Estimates, from a fitted model

# ML-estimated bulk modulus [GPa]; ML-estimated Debye temperature [K]; ML-estimated formation enthalpy [eV atom⁻¹]
GaSBr₃O₂ | 11, 152, -1.1
V2Se5 | 44, 219, -0.64
potassium sodium thulium sulfide K₂Na₃TmS₄ | 32, 288, -1.6
lithium manganese gallium oxide LiMnGaO₄ | 130, 559, -2.2
Ba₂SrGe₂O₇ | 76, 343, -2.8
calcium barium nitride Ca₀.₉₆Ba₀.₀₄N₂ | 80, 418, -0.55
NdMg₅ intermetallic (F4̄3m) | 40, 311, -0.10
MgO₁₂S₂V₂ | 49, 476, -2.0
AlCoReRu | 260, 357, -0.30
Y₀.₀₈O₁.₉₂Si₂₀.₂ | 90, 525, -0.25
MnFe₂ intermetallic | 140, 442, -0.02
BaTa₂O₃(AsO₄)₂ | 61, 355, -2.5
Al₂La₂O₇Sr | 160, 552, -3.6
PdNbV | 200, 328, -0.19
Ca₀.₉₆Sr₀.₀₅Sn₁.₀₁Fe₀.₀₁Si₀.₉₈O₅ | 120, 511, -2.8
Ge0.931SeSi0.019 | 35, 217, -0.28
I4/mcm Al₁.₉Sb₀.₁Cu | 110, 432, -0.19
bismuth magnesium oxide BiMgO₃ | 120, 395, -1.9
ytterbium indium oxide YbInO₃ (P6₃cm) | 170, 403, -2.8
Re₃H₂₁C₁₂O₇ | 14, 263, -0.39
Pb₇Ru₃ intermetallic | 78, 152, 0.08
MnFeRePt intermetallic | 230, 367, -0.16
LaTaCu2O6 | 120, 380, -2.4
scandium iridium selenide Sc₆IrSe₁₁ | 63, 259, -1.6